A fitted model's guesses for known or invented materials

glassy 93Ga2O3–7Ta2O5 (mol%) by ML-r²SCAN (remark: a learned potential made the glass) -> formation energy -2.31 eV/atom